According to ML-HSE06, a (010)-oriented orthorhombic Sn2OIF surface (space group Cccm, orthorhombic) (from the bulk band edges) has an ionisation energy of 5.72 eV. According to ML-r2SCAN, a (110)-oriented tetragonal AgInSe2 surface (space group I-42d, tetragonal) (from the bulk band edges) has an ionisation energy of 5.61 eV.